Calculated results with some random noise added

| Crystal | System | Functional | Remark | Result |
|---|---|---|---|---|
| α-Al2O3 | C substituting for O paired with Y occupying one Al site at nearest-neighbour distance | approximate HSE06 | C_O–Y_Al(+4) may not be converged; the host may rearrange around C_O–Y_Al(+4); C_O(+4) may not be converged | pair binding energy (C_O(+4) + Y_Al(0) → C_O–Y_Al(+4)) 0.97 eV |
| β-Si3N4 | C_Si-Mg_Si complex | approximate HSE06 | the host may rearrange around C_Si–Mg_Si(+1) | Fermi-level-dependent binding energy at the valence band's top 2.56 eV |